Estimates, from a fitted model

# ML-estimated highest phonon frequency ω_max [THz]; ML-estimated room-temperature thermal conductivity [W/m·K]; ML-estimated volume per atom [Å³]
indium tin chloride In2Sn3Cl9 = 8.97 0.60 28
potassium sodium magnesium chloride K3NaMgCl6 = 9.05 1.0 26
barium palladium gold arsenide BaPd1.92Au0.08As2 = 5.80 20 21
strontium silicide Sr3Si2 = 8.39 1.4 32
tantalum bromide Ta3Br8 = 8.38 1.4 27
Ge0.93K0.07 = 8.58 13 22
SiTeAu = 12.0 2.9 24
Cs2NaY0.94Cr0.06Cl6 = 8.60 0.79 31
CsLa3Te4S2 = 7.81 1.2 34
ScGe1.2Si0.8 = 10.8 32 17.4
tin zirconium oxide Sn0.91Zr0.09O2 = 23.8 35 11.9
ScCu2SbO6 = 22.9 4.7 11.2
samarium yttrium germanide SmYGe = 5.91 4.2 26
intermetallic SrTiTl4 (Pmma, orthorhombic) = 5.24 11 26
cesium aluminum fluoride CsAl2F7 = 21.6 2.6 14.0
Ca2YbSbO6 = 22.1 3.6 12.8
Cs2CuMn(PN)6 = 30.4 2.5 18.0
MnPS0.2Se2.8 = 15.7 5.1 23
Pr3In2As3O15 = 25.6 3.1 13.4
barium tantalum manganese oxide Ba6Ta2Mn7O18 = 19.8 2.1 14.3
Fe4V2O11 = 27.0 5.1 11.5
silver gold iodide AgAuI4 = 5.09 0.51 34
Mg2As0.76P1.24O7 = 36.4 4.0 11.1
FeTa2MgO7 = 25.5 2.7 11.3
Sr2Fe0.776Ga0.194Te0.87O6 = 22.9 3.4 12.5
Zn11C2N10 = 48.8 3.7 12.1
TiCuO3 = 23.3 4.1 11.0
potassium lithium yttrium hydride K2LiYH6 = 38.3 2.9 14.1
NiS1.8Se0.2 = 13.8 4.0 15.8
La(NO3)3 = 47.0 1.8 13.3
strontium lanthanum cobalt oxide Sr0.1La0.9CoO3 = 20.3 4.3 11.3
Sc(ClO3)3 = 34.3 2.3 14.6